A machine-learned model estimated all of the following values to approximate the stated functional; they are not calculations or measurements. Some random noise has been added.

Using ML-estimated r2SCAN+rVV10, we find that the relaxed interfacial work of separation for the Al(001)-on-LiF(001) (rock salt structure) interface carrying 4.2 atoms of Zr per square nanometre (remark: this method failed a lab check: a work of adhesion's change between two substrates) is 0.62 J/m².
As for Pd(001) in contact with Sr-ended orthorhombic perovskite-type SrHfO3(101) across an interface containing 3.0e14 atoms/cm² of C (remark: this method failed a lab check: a work of adhesion's change between two substrates), the work of separation (relaxed, with the impurity staying on whichever surface gives the lower energy) with ML-estimated r2SCAN+rVV10 comes out at 1.3 J/m2.
According to ML-estimated r2SCAN, the impurity-modified work of separation for a film of Cr(110) on Ta-ended TaN(0001) (tungsten carbide structure) with an amount of Cl equivalent to 0.42 ML at the interface (remark: not checked against measurements) equals 0.40 J/m².
ML-estimated r2SCAN+rVV10 predicts the relaxed work of separation (cost per unit area of detaching the film, with the impurity on the more favourable face) for the NiAl(110)/W5Si3-type Mo5Si3(101) interface with O impurities at 2.9e14 cm⁻² (remark: this method has passed no lab check, and failed one on pairs that react) to be 2.47 J/m2.
The ML-estimated r2SCAN+rVV10 work of separation after relaxation for TiSi-ended Ti5Si3(10-11) (Mn5Si3 structure) covered first with 3.3e14 atoms/cm² of N and then with Cr(110) (remark: this method has passed no lab check, and failed one on pairs that react) is about 3.3 J/m².
For Ru(0001) in contact with tetragonal zirconia-type HfO2(001) across an interface containing 0.58 ML of C (remark: this method failed a lab check: a work of adhesion's change between two substrates), the relaxed adhesion energy (work per area to split the interface, minimized over which surface keeps the impurity) expected from ML-estimated r2SCAN+rVV10 is 1.1 J/m².
Estimated relaxed work of separation for niobium monoxide-type NbO(110) covered first with C at a dose of 6.7e14 cm^-2 and then with Cr(110) (remark: this method has passed no lab check, and failed one on pairs that react) (ML-estimated r2SCAN+rVV10): 2.80 J/m2.
For a system consisting of Cu(111)/rutile-type RuO2(100) with 0.55 ML of F between film and substrate (remark: not checked against measurements), the ML-estimated r2SCAN relaxed separation energy per unit area is about 1.0 J/m².
Within ML-estimated r2SCAN+rVV10, the relaxed interfacial work of separation for a layer of La(001) on a substrate of Nb2C(01-11) (anti-CdI2 structure) with Ti at a coverage of 1.50 ML sandwiched between them (remark: this method has passed no lab check, and failed one on pairs that react) comes to 2.6 J/m2.
Modelling CuZn(110) on MoB2(01-12) (rhombohedral MoB2 structure) with 3/4 ML of Mn trapped beneath the film (remark: not checked against measurements) with ML-estimated r2SCAN, one finds that the interfacial work of separation is 3.6 J/m².
The ML-estimated r2SCAN functional places the relaxed separation work (lower of the values for leaving the impurity on the film or on the substrate) for Ir(111)/B-ended VB2(0001) (aluminium diboride structure) with Al at 9.3 atoms per nm² between film and substrate (remark: not checked against measurements) at 3.1 J/m².
Entry for lithium niobate-type LiNbO3(11-20) covered first with H at an areal density of 6.5 nm^-2 and then with Sn(100) (remark: this method failed a lab check: a work of adhesion's change between two substrates): ML-estimated r2SCAN+rVV10 work of separation (relaxed, with the impurity staying on whichever surface gives the lower energy) = about 0.4 J/m2.
For an overlayer of Pd(111) on Hf-ended orthorhombic perovskite-type SrHfO3(101) with 1.2e15 atoms/cm² of Cl at the buried interface (remark: this method failed a lab check: a work of adhesion's change between two substrates), the ML-estimated r2SCAN+rVV10 relaxed work of separation (cost per unit area of detaching the film, with the impurity on the more favourable face) is 0.70 J/m2.
The ML-estimated r2SCAN prediction for the relaxed separation work (lower of the values for leaving the impurity on the film or on the substrate) of Fe(110) in contact with Pd-ended PdCoO2(0001) (delafossite structure) across an interface containing B at a coverage of 1/3 ML (remark: not checked against measurements) is about 4.89 J/m².
Note on the W(110)-on-Ti5Si3(10-10) (Mn5Si3 structure) interface carrying an amount of Mn equivalent to 3/4 ML (remark: not checked against measurements): work of separation (relaxed separated slabs minus the joined interface, per unit area, with the impurity on its preferred side) with ML-estimated r2SCAN is about 4.58 J/m2.
We report the ML-estimated r2SCAN+rVV10 relaxed film-substrate work of separation for an interface holding 3.0e14 atoms/cm² of C between Li(110) and ZnO(10-10) (wurtzite structure) (remark: this method failed a lab check: a work of adhesion's change between two substrates) as 1.77 J/m².
